{"formula": "MgF2", "sg": "P21212", "xc": "ML-GW (G0W0 from r2SCAN)", "estimated smallest direct band-gap energy Eg,dir [eV]": 9.52}
{"formula": "CsSbO2F2", "sg": "P2_1/c", "xc": "ML-DFT (r2SCAN)", "estimated smallest direct band-gap energy Eg,dir [eV]": 3.36}